Estimates from a network trained on simulations for real and hypothetical materials (not first-principles results).

With ML-r2SCAN+rVV10, we obtain for MoCl2 in bilayer form (remark: this method failed a lab check) an interlayer separation energy of 0.21 J/m^2.
With ML-r2SCAN+rVV10, we obtain for TaTe2 in bilayer form (remark: this method failed a lab check) an interlayer separation energy of 0.41 J/m^2.
With ML-r2SCAN+rVV10, we obtain for bilayer ThTe3 (remark: this method failed a lab check) an interlayer separation energy of 0.29 J/m^2.
Calculations on YGaP2S6 in bilayer form with ML-r2SCAN+rVV10 (remark: this method failed a lab check) yield an interlayer separation energy of 0.22 J/m^2.
Calculations on FeC2N2Se2 in bilayer form with ML-r2SCAN+rVV10 (remark: this method failed a lab check) yield an interlayer separation energy of 0.23 J/m^2.
With ML-r2SCAN+rVV10, we obtain for Zn2Al2Te5 in bilayer form (remark: this method failed a lab check) an interlayer separation energy of 0.27 J/m^2.
With ML-r2SCAN+rVV10, we obtain for VF4 in bilayer form (remark: this method failed a lab check) an interlayer separation energy of 0.27 J/m^2.
With ML-r2SCAN+rVV10, we obtain for CoTeSe4 in bilayer form (remark: this method failed a lab check) an interlayer separation energy of 0.45 J/m^2.
With ML-r2SCAN+rVV10, we obtain for Zr2AsTe2 in bilayer form (remark: this method failed a lab check) an interlayer separation energy of 0.36 J/m^2.
With ML-r2SCAN+rVV10, we obtain for MgAu2Te3 in bilayer form (remark: this method failed a lab check) an interlayer separation energy of 0.36 J/m^2.
Calculations on YLaTe6 in bilayer form with ML-r2SCAN+rVV10 (remark: this method failed a lab check) yield an interlayer separation energy of 0.38 J/m^2.
Calculations on Bi2S3 in bilayer form with ML-r2SCAN+rVV10 (remark: this method failed a lab check) yield an interlayer separation energy of 0.27 J/m^2.
With ML-r2SCAN+rVV10, we obtain for NbIrTe4 in bilayer form (remark: this method failed a lab check) an interlayer separation energy of 0.36 J/m^2.
Calculations on bilayer Sb2S2O with ML-r2SCAN+rVV10 (remark: this method failed a lab check) yield an interlayer separation energy of 0.35 J/m^2.
Calculations on bilayer TaNi2S2 with ML-r2SCAN+rVV10 (remark: this method failed a lab check) yield an interlayer separation energy of 0.38 J/m^2.
Calculations on the MgGa2S4 bilayer (space group No. 186) with ML-r2SCAN+rVV10 (remark: this method failed a lab check) yield an interlayer separation energy of 0.25 J/m^2.
With ML-r2SCAN+rVV10, we obtain for As2S3 in bilayer form (remark: this method failed a lab check) an interlayer separation energy of 0.26 J/m^2.
Calculations on bilayer HgBr2 with ML-r2SCAN+rVV10 (remark: this method failed a lab check) yield an interlayer separation energy of 0.23 J/m^2.
Calculations on bilayer MnSbSe2F with ML-r2SCAN+rVV10 (remark: this method failed a lab check) yield an interlayer separation energy of 0.35 J/m^2.
With ML-r2SCAN+rVV10, we obtain for BiRhTe4 in bilayer form (remark: this method failed a lab check) an interlayer separation energy of 0.50 J/m^2.
With ML-r2SCAN+rVV10, we obtain for In2Te5 in bilayer form (remark: this method failed a lab check) an interlayer separation energy of 0.28 J/m^2.
With ML-r2SCAN+rVV10, we obtain for bilayer SnSc2S4 (remark: this method failed a lab check) an interlayer separation energy of 0.34 J/m^2.
Calculations on FePtS4 in bilayer form with ML-r2SCAN+rVV10 (remark: this method failed a lab check) yield an interlayer separation energy of 0.48 J/m^2.
Calculations on NaCo(OH)4 in bilayer form with ML-r2SCAN+rVV10 (remark: this method failed a lab check) yield an interlayer separation energy of 0.72 J/m^2.
With ML-r2SCAN+rVV10, we obtain for PdPS in bilayer form (remark: this method failed a lab check) an interlayer separation energy of 0.44 J/m^2.
Calculations on TaRuSe4 in bilayer form with ML-r2SCAN+rVV10 (remark: this method failed a lab check) yield an interlayer separation energy of 0.36 J/m^2.
Calculations on MnNi2S3 in bilayer form with ML-r2SCAN+rVV10 (remark: this method failed a lab check) yield an interlayer separation energy of 0.39 J/m^2.
Calculations on MoZnTeO6 in bilayer form with ML-r2SCAN+rVV10 (remark: this method failed a lab check) yield an interlayer separation energy of 0.54 J/m^2.
Calculations on bilayer PI3 with ML-r2SCAN+rVV10 (remark: this method failed a lab check) yield an interlayer separation energy of 0.20 J/m^2.
With ML-r2SCAN+rVV10, we obtain for bilayer In2SeS (remark: this method failed a lab check) an interlayer separation energy of 0.25 J/m^2.
With ML-r2SCAN+rVV10, we obtain for Zr5AlI2 in bilayer form (remark: this method failed a lab check) an interlayer separation energy of 0.38 J/m^2.
Calculations on NbCoTe4 in bilayer form with ML-r2SCAN+rVV10 (remark: this method failed a lab check) yield an interlayer separation energy of 0.36 J/m^2.